Formula  Symmetry  Functional  ion-clamped dielectric constant
zinc aluminate  #1  ML-r2SCAN  3.0
V₈InY₇O₃₂  #82  ML-r²SCAN0  4.0